| Formula | Symmetry | Case | Method | Remark | Result |
|---|---|---|---|---|---|
| Ca2ScGaSe5 | Cmc21, No. 36 | neutral selenium vacancy, Se-rich | ML-r2SCAN | - | formation energy E_f 2.6 eV |
| Ir(111) on a Zr-terminated Zr2SnC(0001) substrate | - | - | ML-r2SCAN+rVV10 | this method failed a lab check | work of separation W_sep 5.8 J m⁻² |
| Au4WO5 | I-4 | (110) surface | an ML model of the study of adsorption in HSE06 (starting from r2SCAN's structures) | - | ΔE_ads(H2O) at the HSE06 level -0.8 eV |
| SrRu2B2 | Fddd, No. 70 | (010) surface | ML-r2SCAN | - | E_vac − E_F 3.7 eV |
| non-crystalline GaGeSbSe (atomic ratio Ga:Ge:Sb:Se = 14:13:30:43) | - | - | an ML model of a learned potential | - | specific mass 5.2 g/cc |
| InP0.6875As0.3125/In0.6875Al0.3125As0.375Sb0.625, coherently strained to (110)-oriented InP | - | - | ML-HSE06 with spin–orbit coupling | this method failed a lab check | valence-band edge of InAs0.3125P0.6875 above that of In0.6875Al0.3125As0.375Sb0.625 -0.9 eV |
| Hf2TeO7 | P21/c, No. 14 | - | ML-HSE06 | - | high-frequency dielectric constant 3.9 |
| non-crystalline FeNiN (atomic ratio Fe:Ni:N = 78:15:7) | - | - | ML-r2SCAN | a learned potential made the glass; the modulus is about 15% above a fully relaxed glass's | Young's modulus (Y) 143 GPa |
| Ga3Au on amorphous HfO2 | - | - | ML-r2SCAN | a learned potential made the glass; this method failed a lab check | EWF 3.9 eV |
| Zr3CuZn8 | R3m, No. 160 | - | ML-r2SCAN | - | ω_p 2.8 eV |
| RhGeSe | P21/c, No. 14 | - | ML-r2SCAN+rVV10 | - | rigidity modulus 82 GPa |
| CdBe4Te5 | I-4m2, No. 119 | (100) surface | ML-r2SCAN | - | surface energy γ 0.4 J m⁻² |